Surrogate-model predictions

Substitutional Ca on the Mo site paired with the Ge-on-Mo substitution at nearest-neighbour distance in bulk 2H-MoS2 was studied in ML-predicted HSE06 (remark: shallow levels aren't counted), where its (-1/-2) level measured from the valence band maximum equals 0.57 eV.
The first-neighbour pair formed by the K_B substitutional defect and P on the B sublattice in zinc-blende BAs was studied in estimated HSE06 (remark: shallow levels aren't counted), where its transition level for +2/+1 relative to the VBM equals 0.28 eV.
The 1NN complex of one Nb atom in place of a host Be atom with F occupying one O site in wurtzite BeO was studied in surrogate HSE06 (remark: shallow levels aren't counted), where its location of ε(+1/0) above the valence band edge equals 6.18 eV.
Substitutional Lu on the Hf site directly beside the Sr_Hf substitutional defect in HfO2 (Pca21) was studied in surrogate HSE06 (remark: shallow levels aren't counted), where its transition level above valence band (0/-1) equals 0.89 eV.